Values estimated by a neural network for known or invented materials.

ML-HSE06 + spin-orbit coupling gives Si/Si0.15625Ge0.84375 on Si0.25Ge0.75(001) (remark: this method failed a lab check) an electron barrier from Si into Si0.15625Ge0.84375 of 0.75 eV. ML-r²SCAN gives TiScZr2N4 (P2/m) an unscreened plasma frequency of 6.41 eV. ML-r²SCAN gives amorphous Ge20.4Ta10Sr1.9O67.7 (remark: a learned potential made the glass) an energy of formation of -2.45 eV/atom. ML-r2SCAN+rVV10 predicts that amorphous Nb22Hf7.7O70.3 (remark: a learned potential made the glass) has a Young modulus of 80 GPa.